Surrogate-model predictions

Diffusion of the Sr_C-V_C complex in C [Fd-3m, No. 227] (diamond-cubic, neutral) was studied in ML-predicted DFT-r2SCAN, where its migration barrier equals 8.03 eV.
Within ML-predicted DFT-HSE06, a substitutional magnesium impurity at the zirconium site adjacent to a substitutional selenium impurity at the oxygen site in ordered Hf₀.₅Zr₀.₅O₂ [Pc, No. 7] (an ordered alloy) is found to have an E_bind (positive = bound) for Mg_Zr[2-] + Se_O[0] -> (Mg_Zr–Se_O)[2-] of 0.54 eV.
A vacancy of C next to interstitial Na in 4H-SiC [P63mc] was studied in surrogate DFT-HSE06, where its E_bind (positive = bound) for V_C[0] + Naᵢ[+] -> (V_C–Naᵢ)[+] equals 1.08 eV.
Substitutional aluminum adjacent to substitutional niobium in diamond cubic Si [Fd-3m, No. 227] was studied in estimated DFT-HSE06, where its E_bind (positive = bound) for Fermi energy at the valence band edge equals 0.73 eV.
Within ML-predicted DFT-HSE06, a gallium monovacancy adjacent to nickel at an interstitial site in wurtzite GaN (remark: shallow levels aren't counted) is found to have an ε(+/2+) − Ev of 0.11 eV.
A substitutional arsenic impurity at the selenium site adjacent to a substitutional phosphorus impurity at the selenium site in 2H-WSe₂ [P6₃/mmc, No. 194] was studied in ML-predicted DFT-HSE06, where its E_bind (positive = bound) for As_Se[0] + P_Se[0] -> (As_Se–P_Se)[0] equals 0.35 eV.
A substitutional carbon impurity at the boron site adjacent to a substitutional magnesium impurity at the boron site in zinc-blende BN was studied in surrogate DFT-HSE06, where its E_bind (positive = bound) for C_B[+] + Mg_B[0] -> (C_B–Mg_B)[+] equals 0.67 eV.
Within ML-DFT-HSE06, chromium at an interstitial site adjacent to hydrogen at an interstitial site in bixbyite Sc₂O₃ (remark: shallow levels aren't counted) is found to have an ε(3+/4+) − Ev of 1.53 eV.
Within ML-estimated DFT-HSE06, a substitutional tungsten impurity at the gallium site adjacent to sodium at an interstitial site in zinc-blende GaAs [F-43m, No. 216] (remark: shallow levels aren't counted) is found to have an ε(2+/3+) − Ev of 0.04 eV.
Within ML-estimated DFT-HSE06, a substitutional carbon impurity at the selenium site adjacent to a selenium-on-zinc antisite in sphalerite ZnSe (remark: shallow levels aren't counted) is found to have an ε(-/0) − Ev of 0.84 eV.
A substitutional gallium impurity at the silicon site adjacent to a nitrogen monovacancy in beta-Si₃N₄ was studied in ML-predicted DFT-HSE06 (remark: shallow levels aren't counted), where its ε(0/2+) − Ev equals 0.97 eV.
Within ML-DFT-r2SCAN, diffusion of the Sb_Zr-V_Zr complex in ZrO₂ [P4₂/nmc, No. 137] (tetragonal, -3 charge state) is found to have a migration barrier of 3.24 eV.
S on N's site next to Sr on Al's site in wurtzite AlN [P63mc] was studied in estimated DFT-HSE06, where its E_bind (positive = bound) for S_N[+] + Sr_Al[-] -> (S_N–Sr_Al)[0] equals 0.56 eV.
Diffusion of interstitial helium in Ir [Fm-3m, No. 225] (fcc) was studied in ML-predicted DFT-r2SCAN, where its migration barrier equals 0.95 eV.
Al migration by the vacancy mechanism in InP [F-43m] (zinc-blende, on In's site, paired with a vacancy of In, charge -3) was studied in ML-predicted DFT-HSE06, where its migration barrier equals 2.33 eV.
As on Hf's site next to Zr on Hf's site in monoclinic HfO2 [P21/c] was studied in surrogate DFT-HSE06, where its E_bind (positive = bound) for Fermi energy at the conduction band edge equals 0 eV.
Diffusion of interstitial vanadium in HfSiO₄ [I4₁/amd, No. 141] (zircon-type, +5 charge state) was studied in ML-estimated DFT-r2SCAN, where its migration barrier equals 1.25 eV.
Diffusion of interstitial boron in Ga₂O₃ [C2/m, No. 12] (β-phase, +1 charge state) was studied in ML-DFT-HSE06, where its migration barrier equals 1.31 eV.
Diffusion of the Fe_Mg-V_Mg complex in MgO [Fm-3m, No. 225] (rock-salt, -1 charge state) was studied in surrogate DFT-r2SCAN, where its migration barrier equals 2.28 eV.
Diffusion of interstitial tantalum in GaP [F-43m, No. 216] (zinc-blende, neutral) was studied in ML-predicted DFT-HSE06, where its migration barrier equals 1.59 eV.
Within estimated DFT-HSE06, a substitutional carbon impurity at the strontium site adjacent to a substitutional lanthanum impurity at the titanium site in tetragonal SrTiO₃ [I4/mcm, No. 140] is found to have an E_bind (positive = bound) for neutral pair from neutral constituents of 2.38 eV.
Within ML-predicted DFT-HSE06, a vacancy of Ti next to interstitial vanadium (V, which isn't a vacancy) in rutile TiO2 [P42/mnm] is found to have an E_bind (positive = bound) for V_Ti[0] + vanadiumᵢ[3+] -> (V_Ti–vanadiumᵢ)[3+] of 1.25 eV.
Within ML-predicted DFT-r2SCAN, H migration by the interstitial mechanism in LaAlO3 [R-3c] (rhombohedral, charge -1) is found to have a migration barrier of 1.04 eV.
A substitutional silicon impurity at the yttrium site adjacent to vanadium at an interstitial site in bixbyite Y₂O₃ was studied in ML-DFT-HSE06 (remark: shallow levels aren't counted), where its ε(0/2+) − Ev equals 4.08 eV.